Predictions of a model fitted to DFT for known or invented materials (not first-principles results).

- AlxGa1−xN (x = 0.5625)–InxAl1−xN (x = 0.125) heterointerface, coherently strained to (10−10)-oriented GaN: ML-HSE06 + spin-orbit coupling (remark: this method failed a lab check) conduction-band offset (second layer minus the first layer) -0.1 eV
- Zn0.4375Cd0.5625Se/Cd0.625Mg0.375S on Zn0.5Cd0.5Se(001): ML-HSE06 + spin-orbit coupling (remark: this method failed a lab check) conduction-band offset (second layer minus the first layer) 0.3 eV
- Si0.84375Ge0.0625Sn0.09375/Si0.96875Sn0.03125 on AlAs(001): ML-HSE06 + spin-orbit coupling (remark: this method failed a lab check) conduction-band offset (second layer minus the first layer) -0.2 eV
- HgxZn1−xS (x = 0.375)–GaAs heterointerface, coherently strained to (001)-oriented GaAs: ML-HSE06 + spin-orbit coupling (remark: this method failed a lab check) conduction-band offset (second layer minus the first layer) 0.5 eV
- AlAs1−xSbx (x = 0.375)–In0.4375Al0.5625As0.75P0.25 heterointerface, coherently strained to (001)-oriented Al0.4375Ga0.5625As: ML-HSE06 + spin-orbit coupling (remark: this method failed a lab check) conduction-band offset (second layer minus the first layer) 0.2 eV
- InxGa1−xAs (x = 0.75)–GaAs1−xSbx (x = 0.875) heterointerface, coherently strained to (001)-oriented InP: ML-HSE06 + spin-orbit coupling (remark: this method failed a lab check) conduction-band offset (second layer minus the first layer) 0.9 eV
- AlxGa1−xP (x = 0.375)–GaP heterointerface, coherently strained to (001)-oriented GaAs0.125P0.875: ML-HSE06 + spin-orbit coupling (remark: this method failed a lab check) conduction-band offset (second layer minus the first layer) 0.2 eV
- AlxGa1−xAs (x = 0.125)–GaP heterointerface, coherently strained to (001)-oriented GaAs: ML-HSE06 + spin-orbit coupling (remark: this method failed a lab check) conduction-band offset (second layer minus the first layer) -0.1 eV
- AlAs0.5P0.5/MgSe0.875Te0.125 on GaAs0.1875P0.8125(110): ML-HSE06 + spin-orbit coupling (remark: this method failed a lab check) conduction-band offset (second layer minus the first layer) 0.1 eV
- GaAs1−xSbx (x = 0.9375)–MgS1−xTex (x = 0.375) heterointerface, coherently strained to (110)-oriented InAs0.0625P0.9375: ML-HSE06 + spin-orbit coupling (remark: this method failed a lab check) conduction-band offset (second layer minus the first layer) 0.4 eV
- Si0.46875Ge0.53125/Si0.875Ge0.0625Sn0.0625 on Si0.5Ge0.5(110): ML-HSE06 + spin-orbit coupling (remark: this method failed a lab check) conduction-band offset (second layer minus the first layer) -0.2 eV
- In0.5625Al0.375Ga0.0625As–InxAl1−xAs (x = 0.3125) heterointerface, coherently strained to (001)-oriented InP: ML-HSE06 + spin-orbit coupling (remark: this method failed a lab check) conduction-band offset (second layer minus the first layer) 0.4 eV
- In0.5Ga0.5As0.9375Sb0.0625–GaAs1−xSbx (x = 0.4375) heterointerface, coherently strained to (110)-oriented GaAs0.375Sb0.625: ML-HSE06 + spin-orbit coupling (remark: this method failed a lab check) conduction-band offset (second layer minus the first layer) 0.3 eV
- InAs1−xPx (x = 0.4375)–InxAl1−xAs (x = 0.75) heterointerface, coherently strained to (110)-oriented InP: ML-HSE06 + spin-orbit coupling (remark: this method failed a lab check) conduction-band offset (second layer minus the first layer) 0.1 eV
- ZnS0.4375Te0.5625/In0.9375Ga0.0625As0.3125P0.6875 on In0.9375Al0.0625P(001): ML-HSE06 + spin-orbit coupling (remark: this method failed a lab check) conduction-band offset (second layer minus the first layer) -0.8 eV
- GaP/Zn0.0625Mg0.9375S on GaAs(110): ML-HSE06 + spin-orbit coupling (remark: this method failed a lab check) conduction-band offset (second layer minus the first layer) 0.4 eV
- Zn0.9375Mg0.0625S0.0625Se0.9375/Cd0.5Mg0.5S0.3125Se0.3125Te0.375 on GaAs(001): ML-HSE06 + spin-orbit coupling (remark: this method failed a lab check) conduction-band offset (second layer minus the first layer) -0.2 eV
- In0.1875Ga0.8125P/AlAs on GaAs(001): ML-HSE06 + spin-orbit coupling (remark: this method failed a lab check) conduction-band offset (second layer minus the first layer) -0.1 eV
- AlAs–In0.1875Al0.8125As0.0625P0.9375 heterointerface, coherently strained to (001)-oriented GaAs: ML-HSE06 + spin-orbit coupling (remark: this method failed a lab check) conduction-band offset (second layer minus the first layer) -0.2 eV
- InxGa1−xSb (x = 0.125)–AlAs1−xSbx (x = 0.4375) heterointerface, coherently strained to (001)-oriented AlAs0.5Sb0.5: ML-HSE06 + spin-orbit coupling (remark: this method failed a lab check) conduction-band offset (second layer minus the first layer) 0.0 eV
- GaAs1−xSbx (x = 0.375)–AlAs1−xPx (x = 0.625) heterointerface, coherently strained to (001)-oriented GaAs: ML-HSE06 + spin-orbit coupling (remark: this method failed a lab check) conduction-band offset (second layer minus the first layer) -0.3 eV
- HgxMg1−xS (x = 0.0625)–GaAs heterointerface, coherently strained to (001)-oriented GaAs0.375P0.625: ML-HSE06 + spin-orbit coupling (remark: this method failed a lab check) conduction-band offset (second layer minus the first layer) 0.0 eV
- Ge–AlxGa1−xAs (x = 0.3125) heterointerface, coherently strained to (001)-oriented GaAs: ML-HSE06 + spin-orbit coupling (remark: this method failed a lab check) conduction-band offset (second layer minus the first layer) 0.2 eV
- In0.3125Ga0.6875As0.5625Sb0.4375–AlAs1−xSbx (x = 0.5625) heterointerface, coherently strained to (001)-oriented GaSb: ML-HSE06 + spin-orbit coupling (remark: this method failed a lab check) conduction-band offset (second layer minus the first layer) 0.7 eV
- HgxMg1−xS (x = 0.4375)–GaAs heterointerface, coherently strained to (110)-oriented Hg0.4375Mg0.5625S: ML-HSE06 + spin-orbit coupling (remark: this method failed a lab check) conduction-band offset (second layer minus the first layer) 0.3 eV
- InxGa1−xAs (x = 0.9375)–Al0.5625Ga0.4375As0.3125P0.6875 heterointerface, coherently strained to (001)-oriented GaAs0.25P0.75: ML-HSE06 + spin-orbit coupling (remark: this method failed a lab check) conduction-band offset (second layer minus the first layer) 0.7 eV
- Si–AlxGa1−xAs (x = 0.1875) heterointerface, coherently strained to (110)-oriented GaAs: ML-HSE06 + spin-orbit coupling (remark: this method failed a lab check) conduction-band offset (second layer minus the first layer) 0.5 eV
- Zn0.4375Cd0.3125Mg0.25S0.125Te0.875–AlSb heterointerface, coherently strained to (110)-oriented AlSb: ML-HSE06 + spin-orbit coupling (remark: this method failed a lab check) conduction-band offset (second layer minus the first layer) 0.4 eV
- GaP1−xSbx (x = 0.3125)–AlxGa1−xAs (x = 0.875) heterointerface, coherently strained to (001)-oriented GaAs0.5625Sb0.4375: ML-HSE06 + spin-orbit coupling (remark: this method failed a lab check) conduction-band offset (second layer minus the first layer) 0.0 eV
- In0.625Al0.0625Ga0.3125P/Al0.5Ga0.5As0.75Sb0.25 on GaAs(110): ML-HSE06 + spin-orbit coupling (remark: this method failed a lab check) conduction-band offset (second layer minus the first layer) 0.1 eV
- InxAl1−xP (x = 0.6875)–GaAs1−xPx (x = 0.375) heterointerface, coherently strained to (001)-oriented In0.25Al0.75Sb: ML-HSE06 + spin-orbit coupling (remark: this method failed a lab check) conduction-band offset (second layer minus the first layer) -0.5 eV
- AlSb–In0.4375Al0.4375Ga0.125As0.875P0.125 heterointerface, coherently strained to (001)-oriented In0.1875Ga0.8125Sb: ML-HSE06 + spin-orbit coupling (remark: this method failed a lab check) conduction-band offset (second layer minus the first layer) -0.9 eV